Ti2Mo4In3C3 (space group C2/c) by ML-DFT-r2SCAN -> product of resistivity and mean free path 21.3 ×10⁻¹⁶ Ω m²
Mg3Ti2Ga3Pt8 (space group R-3m) by ML-DFT-r2SCAN -> product of resistivity and mean free path 19.3 ×10⁻¹⁶ Ω m²
tetragonal CaLa₂RhSr (space group P4/mmm) by ML-DFT-r2SCAN -> product of resistivity and mean free path 28.3 ×10⁻¹⁶ Ω m²
cubic AlRuZn₄ (space group F4̄3m) by ML-DFT-r2SCAN -> product of resistivity and mean free path 16.5 ×10⁻¹⁶ Ω m²